Surrogate-model predictions for real and hypothetical materials (not first-principles results).

ML-r2SCAN run on Ir₄NiCr₃V₃O₁₈ (111) surface [P1] finished: r2SCAN-calculated hydrogen adsorption energy ΔE_H = -1.07 eV
an ML model of the study of adsorption in HSE06 (starting from r2SCAN+rVV10's structures) run on Ge5SeTe4 [P21/c], (010) surface finished: O adsorption energy (HSE06) = 1.60 eV